Mg4As4Se7S7 (C2)
functional: ML-hybrid DFT (HSE06)
ε∞: 5.42

BaLaMnFeO6 (Pc)
functional: ML-hybrid DFT (HSE06)
ε∞: 6.12

SrInBr2Cl (P21/m)
functional: ML-r2SCAN and r2SCAN+rVV10
ε∞: 3.66

K4Cu2SnW2O11 (P-1)
functional: ML-DFT (r2SCAN)
ε∞: 3.69